# Surrogate-model predictions (not first-principles results)

compound & symmetry & functional & hole mass [m0] \\
\hline
triclinic Ag5 Cu3 S4 & P1 & ML-r2SCAN meta-GGA & 1.1 \\